Sc3Pd2PtGa3 in P-62m | ML-r2SCAN | solar absorptance αs (opaque) 45.5 %
HfTa4Nb3 in P4/mmm | ML-r2SCAN | visible light transmission (VLT) through a 10 nm film 40.3 %
CuInS2(110) (I-42d) deposited on Rb2S3(100) (Cmc21) | ML-r2SCAN+rVV10 | dipole potential step across the interface 0.98 eV
SrBeOSe in P3m1 | ML-r2SCAN | density ρ 4.32 g cm⁻³